ML-r2SCAN and r2SCAN+rVV10 gives copper vanadium selenide in Pmn2<sub>1</sub> a static relative permittivity of 15.0.

ML-r2SCAN, with HSE06's ε∞ gives ordered Sr<sub>2</sub>Zr<sub>0.5</sub>Ti<sub>0.5</sub>P<sub>2</sub>O<sub>9</sub> in C2/c a static relative permittivity of 12.9.

ML-r2SCAN meta-GGA gives Mg<sub>2</sub>O<sub>7</sub>Sb<sub>2</sub> in Cc a static relative permittivity of 12.3.

ML-r2SCAN meta-GGA gives AlF<sub>10</sub>Fr<sub>3</sub>Pb<sub>2</sub> in Cc a static relative permittivity of 14.5.

ML-r2SCAN+U, with HSE06's ε∞ predicts that MnO<sub>4</sub>Sc<sub>2</sub> in Fd-3m has a static relative permittivity of 14.6.

ML-r2SCAN+rVV10 predicts that Be<sub>8</sub>RhS<sub>16</sub>Zn<sub>7</sub> in P1 has a static relative permittivity of 8.8.

ML-DFT-LDA gives Lu2ScAlO6 in P21/c a static relative permittivity of 19.6.

ML-r2SCAN meta-GGA gives CaAl2Si2O8 in P-1 a static relative permittivity of 7.2.